Calculated results with some random noise added

approximate HSE06 run on ZrO2, interstitial Mn [+2], monoclinic, unpaired electrons: 3 (remark: If the spin changes on the way, to 5 unpaired electrons, the barrier in r2SCAN could be as low as 2.84 eV; If the spin changes on the way, to 5 unpaired electrons, the barrier in HSE06 could be as low as 2.46 eV) finished: migration energy (along [1 0 1]) = 2.82 eV